Estimated by a model fitted to DFT

We ran estimated HSE06 on Si-site Sc neighboring Si-site K in 4H-SiC in P6₃mc and found that its binding energy (neutral pair from neutral constituents, > 0 is attractive) is 0.97 eV. When a H interstitial neighboring Hf-site Zr in m-HfO₂ is calculated with estimated HSE06, the binding energy (neutral pair from neutral constituents, > 0 is attractive) is 0.21 eV. We ran ML-estimated HSE06 on a Cu interstitial neighboring Al-site Hf in sapphire (Al₂O₃) and found that its binding energy (neutral pair from neutral constituents, > 0 is attractive) is 2.36 eV. We ran ML-predicted HSE06 on Ag on Si's site next to Te on Si's site in diamond cubic Si in Fd-3m and found that its binding energy (Fermi level at the conduction band minimum, > 0 is attractive) is 2.13 eV.